# A fitted model's guesses for real and hypothetical materials (not calculations)

Calculations on ZnSeF [C2] with ML-DFT-r2SCAN yield an electron effective mass m* of 0.50 m_e.
With ML-r2SCAN+rVV10, we obtain for Ba₁₀Ca₆Si₈GeP₈ [C2/m] an electron effective mass m* of 0.64 m_e.
Calculations on CuH₁₅C₁₆IN₃ [P2₁/c] with ML-r2SCAN+rVV10 yield an electron effective mass m* of 5.6 m_e.
Calculations on Cs₅AuI₄ [I4/mmm] with ML-r2SCAN+rVV10 yield an electron effective mass m* of 0.58 m_e.
With ML-r2SCAN+rVV10, we obtain for Hg₁₁Ga₄As₄Br₁₆ [C2/m] an electron effective mass m* of 0.45 m_e.
With ML-r2SCAN+U, we obtain for CePtO4 [Pc] an electron effective mass m* of 13.9 m_e.
Calculations on AlV3O8 [P4/n] with ML-r2SCAN+U yield an electron effective mass m* of 7.3 m_e.
Calculations on Nb₂Ru₃Si₂ [R3m] with ML-DFT-r2SCAN yield an electron effective mass m* of 0.274 m_e.
With ML-DFT-r2SCAN, we obtain for Ti₃Ni₄Sb₂As₂ [I4̄2m] an electron effective mass m* of 0.96 m_e.
With ML-r2SCAN+U, we obtain for NaNi2IO6 [R3] an electron effective mass m* of 0.50 m_e.
Calculations on F₂CuRuO₈ [P3̄] with ML-DFT-r2SCAN yield an electron effective mass m* of 3.2 m_e.
With ML-r2SCAN+rVV10, we obtain for C7H4Cl4FGaO [P21/m] an electron effective mass m* of 4.2 m_e.
With ML-r2SCAN+rVV10, we obtain for Cs₂SeCl₆ [Fm3̄m] an electron effective mass m* of 0.66 m_e.
With ML-r2SCAN+U, we obtain for RbAg₂NiF₈ [P2/m] an electron effective mass m* of 4.0 m_e.
Calculations on Si₃SnGe₂O₁₂ [Cc] with ML-DFT-r2SCAN yield an electron effective mass m* of 0.52 m_e.
With ML-r2SCAN, without spin-orbit coupling, over all directions, we obtain for As2O2(SeO3) [Aem2] an electron effective mass m* of 0.95 m_e.